Estimates from a network trained on simulations (not first-principles results)

With ML-r2SCAN, we obtain for an YRuSb(100) slab (space group P4/nmm) a work function Φ of 3.7 eV.
With ML-G0W0 with spin-orbit coupling, we obtain for CsTc3Se4Br2 (space group P21/c) a predicted electronic band gap of 1.9 eV.
With ML-r2SCAN, we obtain for Al₂SrAs₂O₇ (space group R32) a total (electronic + ionic) dielectric constant of 7.
With ML-r²SCAN with HSE06 band edges, we obtain for Mg substituting for Cu in CdCuAgSiS₄ (space group I-4) (in the growth that favours it most) (remark: further charges may be stable) a defect formation enthalpy with the Fermi energy at midgap of 0.6 eV.
Calculations on N-terminated Ti₃AlN(111) with a NiAl(110) overlayer with ML-r²SCAN+rVV10 (remark: this method failed a lab check) yield a W_sep of 3.1 J/m^2.
With ML-r2SCAN, we obtain for an Al₄LiBaHO₈(201) slab (space group P4/mmm) a VBM depth below vacuum of 5.6 eV.
Calculations on TaB(111) with a Sn(100) overlayer with ML-r²SCAN+rVV10 (remark: this method failed a lab check) yield a W_sep of 2.3 J/m^2.
With ML-r²SCAN+rVV10, we obtain for bilayer MnSO₃ (remark: this method failed a lab check) a work of separation W_sep of 0.33 J/m^2.
With ML-r2SCAN, we obtain for Na2Mg2US6 (space group C2/m) a valence-band hole effective mass of 2.0 mₑ.
Calculations on the Nb₃Sn/InP(001) metal-semiconductor junction with ML-r²SCAN with HSE06 band edges (remark: this method failed a lab check) yield an electron barrier height of 0.4 eV.
With ML-r2SCAN, we obtain for Ca8AgZn2 (space group C2/m) a formation enthalpy of -0.1 eV per atom.
Calculations on a GaAu₄Cu₂(001) slab (space group I4/mmm) with ML-r2SCAN yield a F adsorption energy (r2SCAN) of -0.1 eV.
With ML-r²SCAN+rVV10 with HSE06 band edges, we obtain for the RuAs₂(101)/RbYS₂(10-14) interface a valence-band offset (RuAs₂ minus RbYS₂) of 1.5 eV.
With ML-r²SCAN+rVV10, we obtain for a TiTe₂ contact to single-layer BiOI an ideal work of separation (unrelaxed) of 0.2 J/m^2.
With ML-r2SCAN, we obtain for the a-SiO₂/a-HfO₂ interface with Ca–C oxide interlayer (cation ratio 75:25) (remark: a learned potential made the glass; this method failed a lab check; the HfO2 is largely crystalline) a threshold voltage shift ΔVth of -0.81 V.
Calculations on the Ti₃SiC₂/Si(001) metal-semiconductor junction, with S segregated at the interface with ML-r²SCAN with HSE06 band edges (remark: this method failed a lab check) yield an electron barrier height of 0.4 eV.
Calculations on Al₃CoY₃Si₂ (space group P-62m) with ML-r2SCAN yield a K0 of 97 GPa.
With ML-r2SCAN, we obtain for ReHfSi (space group P-62m) an average linear thermal expansion coefficient at 300 K of 6 ×10⁻⁶ K⁻¹.
With ML-r2SCAN, we obtain for Ta₂LaNaO₇ (space group I-4m2) an optical dielectric constant of 4.2.
Calculations on Ag4HgCl8 (space group P-1) with ML-r²SCAN+rVV10 yield a Drude plasma frequency of 1.3 eV.
With ML-r²SCAN+rVV10, we obtain for SrGe₃Te₄ (space group Pm) a shear modulus of elasticity of 19 GPa.
Calculations on a Ru₂MnBaLi₂O₈(01-11) slab (space group P-3) with ML-r²SCAN+U yield a VBM depth below vacuum of 4.4 eV.
With ML-HSE06, we obtain for Fe substituting for Ti in barium dititanate (space group Cmcm) (remark: further charges may be stable) a (+/0) donor level above the valence band of 0.8 eV.
Calculations on a SnZrO₄(112) slab (space group I-4m2) with ML-r2SCAN yield an E_surf of 1.3 J/m^2.
Calculations on Ge₂FeAlO₆ (space group P1) with ML-r²SCAN+U yield a valence-band hole effective mass of 20 mₑ.
With ML-r2SCAN, we obtain for Al₃PrN₄ (space group P-43m) a conduction-band effective mass of 0.4 mₑ.
Calculations on Zn₆Ca₆Na₃Si₂P₁₈ (space group Cm) with ML-r2SCAN (remark: without LO-TO splitting) yield a maximum zone-center phonon frequency (no LO-TO splitting) of 529 1/cm.
Calculations on LaTaS4 (space group P-1) with ML-r²SCAN+rVV10 yield a predicted electronic band gap of 1.6 eV.
With ML-r²SCAN+rVV10, we obtain for a K₂O(111)/CaSe(100) junction (remark: this method failed a lab check) a W_sep of 0.2 J/m^2.
With ML-r²SCAN+U, we obtain for Ni₂Mg₂Fr₄Cl₃F₉ (space group P-1) a predicted electronic band gap of 4.3 eV.
With ML-r2SCAN, we obtain for Ag₂PO₄ (space group Fddd) an average linear thermal expansion coefficient at 300 K of 11 ×10⁻⁶ K⁻¹.
Calculations on ScZn₂BiO₆ (space group P2₁/m) with ML-r2SCAN yield a conduction-band effective mass of 0.4 mₑ.